{"compound": "Ag2ZnSnS4", "space_group": "Pm", "system": "neutral S vacancy, S-rich", "method": "ML-DFT (r2SCAN)", "formation energy E_f [eV]": 0.98}